Learned estimates of DFT results (not calculations)

| Crystal | Space group | Case | Theory | Remark | Result |
|---|---|---|---|---|---|
| Cu₂PtI₆ | P3̄1m, no. 162 | - | ML-r²SCAN shifted to the HSE06 gap+SOC | - | coefficient of direct absorption for 589 nm light 34.7 per μm |
| Sc₄Os₆IrSi | P3̄m1, no. 164 | - | ML-r²SCAN | - | magnitude of the spin polarisation P at the Fermi energy 3.1 % |
| Ba4Sc8P3 | P-3m1 | - | ML-r²SCAN+rVV10 | - | dip reflectivity R_dip 32.5 % |
| CsMnVBr6 | P312 | - | ML-r²SCAN+U+rVV10 | - | predicted E_gap with SO coupling 1.00 eV |
| La₂O₃ (lanthanum(III) oxide) | P3̄m1, no. 164 | N on the O site (N_{O}), growth conditions giving the lowest defect formation energy | ML-r²SCAN with HSE06 band edges | further charges may be stable | formation energy E_f of the defect with charge -1 for a Fermi level at the top of the valence band 3.60 eV |
| Sr₄HfO₆ | R3̄c, no. 167 | - | ML-r²SCAN shifted to the HSE06 gap | - | refractive index n (λ = 589 nm) 1.92 |
| Ba₄Al₅Cu₂ | P2/m, no. 10 | - | ML-r²SCAN | - | ε_2^inter(1.5 eV) 17.6 |
| Rb₃GdBr₆ | C2, no. 5 | - | ML-r²SCAN+rVV10 | - | energy of the lowest non-ferromagnetic order relative to the ferromagnetic state 0 meV per magnetic atom |
| Cs2CdI4 | P21/c | - | ML-r²SCAN+rVV10 shifted to the HSE06 gap | - | Abbe number 20.2 |
| Ra₃Sc₂MoO₉ | P3̄m1, no. 164 | - | ML-r²SCAN+U | - | predicted hydrostatic deformation potential of the lowest direct gap (dE/d ln V) 0.73 eV |
| Ba₁₆Mg₈Al₂₈Zn₂₁Ag₃Bi₄ | I4mm, no. 107 | - | ML-r²SCAN | - | elastic tensor component C33 78 GPa |
| CuRe2O6 | Immm | - | ML-r²SCAN+U | - | magnetization M 0.000 μB per atom |
| Zr₄Te₃Ir₅Pd | P2, no. 3 | - | ML-r²SCAN | - | avg. Im ε_inter for λ from 800 to 2500 nm 19.9 |
| Li₄Al₂₀O₃₁ | R3, no. 146 | - | ML-r²SCAN | - | energy separation between the two lowest conduction bands 0.58 eV |
| Nb₆Ge₈Se₄O₃₉ | C2, no. 5 | - | ML-r²SCAN | - | predicted direct band gap 3.36 eV |
| Ba₂SnS₄ | Ama2, no. 40 | - | ML-r²SCAN+rVV10 | - | vibrational Helmholtz free energy at 600 K -178 meV per atom |
| Sc₁₀Bi₃Sb₃ | P6̄2m, no. 189 | - | ML-r²SCAN | - | hyperbolic window width 0.000 eV |
| SrGa₂Al | Cmcm, no. 63 | - | ML-r²SCAN | - | ε_2^inter(0.75 eV) 30.8 |
| ScO₂ (scandium dioxide) | Pa3̄, no. 205 | - | ML-r²SCAN | - | r2SCAN band gap without spin-orbit coupling 3.59 eV |
| Hf₂V₃Zn | P6₃/mmc, no. 194 | - | ML-r²SCAN | - | ω_p,max 2.36 eV |
| CrSbCl₆ | C2, no. 5 | - | ML-r²SCAN+U+rVV10 | - | formation energy with SOC -1.20 eV per atom |
| RuSe₂ (ruthenium diselenide) | Pnnm, no. 58 | - | ML-r²SCAN | - | longitudinal wave velocity 5.74 km s⁻¹ |
| MgSe (magnesium selenide) | Fm3̄m, no. 225 | N on the Se site (N_{Se}) | ML-DD-RSH-CAM | further charges may be stable | trap depth E_c − E_t (-1/0) 2.43 eV |
| Zr₃TaCu₂ | Cmmm, no. 65 | - | ML-r²SCAN | - | ε_2^inter(5 eV) 10.0 |
| KCuHgTiO₄ | P2/m, no. 10 | - | ML-HSE06 | - | mass density 5.71 g/cm3 |
| NbV2Se6 | C2/m | - | ML-r²SCAN+rVV10 | - | K/μ 1.79 |
| BaCuZnSn₂ | I4̄m2, no. 119 | - | ML-r²SCAN | - | real part of the relative permittivity at 633 nm 5.5 |
| SrMgAu4 | F-43m | - | ML-r²SCAN | - | optical reflectivity R at 650 nm 67.7 % |
| Li₂Ba(SO₄)₂ | R3̄m, no. 166 | - | ML-r²SCAN+SOC | - | linear spin-splitting coefficient of the conduction band 0.0000 eV Å |
| Sr₃FeO₄ | R3̄c, no. 167 | - | ML-r²SCAN+U | - | energy of the next same-spin conduction band above the lowest conduction band 0.06 eV |
| GdAgSi | P-62m | - | ML-r²SCAN | - | current spin polarisation P 7 % |
| ZrCrB₂ (100) surface | Pnma, no. 62 | - | ML-r²SCAN | - | tensile surface stress τ averaged over in-plane directions 1.67 N/m |